Estimates for ideal, clean interfaces

Fm-3m TiC(100) on Pnma Ir2Si(100) was studied in ML-r²SCAN+rVV10, where its work of separation equals 3.6 J/m^2.

Fm-3m CoSi2(110) on P63/mmc Re(10-10) was studied in ML-r²SCAN+rVV10, where its work of separation equals 4.9 J/m^2.

Within ML-r²SCAN+rVV10, the ScGe2(010)/Ti2AlC(0001) interface is found to have a work of separation of 4.8 J/m^2.

the Ba2ZnN2(101)/BaS3(100) interface was studied in ML-r²SCAN+rVV10, where its work of separation equals 0.7 J/m^2.

the Ba2ZnN2(001)/MgRh2O4(100) interface was studied in ML-r²SCAN+rVV10, where its work of separation equals 3.2 J/m^2.

the TeO2(100)/HfGeO4(001) interface was studied in ML-r²SCAN+rVV10, where its work of separation equals 0.4 J/m^2.

the BeO2H2(001)/TmNiSb(100) interface was studied in ML-r²SCAN+rVV10, where its work of separation equals 1.1 J/m^2.

Within ML-r²SCAN+rVV10, P63/mmc Lu(0001) on Pm-3m BaNbO3(100) is found to have a work of separation of 2.5 J/m^2.